A fitted model's guesses for real and hypothetical materials:

With ML-r2SCAN+U+rVV10, we obtain for BeTi2O4 (P21/c) an estimated electronic band gap of 1.19 eV. With ML-r²SCAN, we obtain for ZrTi3Si4 (Pm) an estimated electronic band gap of 0.00 eV. With ML-r2SCAN+rVV10, we obtain for Pd5Au6Sb (R-3m) an estimated electronic band gap of 0.00 eV. With ML-r²SCAN, we obtain for Zr2CoZn (P4/mmm) an estimated electronic band gap of 0.00 eV. Calculations on Ta2NbBi (P42/mmc) with ML-r²SCAN yield an estimated electronic band gap of 0.00 eV. Calculations on NiRh4Ir (C2/c) with ML-r²SCAN yield an estimated electronic band gap of 0.00 eV. Calculations on Zr4IrC3 (P63/mmc) with ML-r²SCAN yield an estimated electronic band gap of 0.00 eV. Calculations on Na29Ag2O(CN2)15(NH2) (Cm) with ML-r²SCAN yield an estimated electronic band gap of 2.92 eV.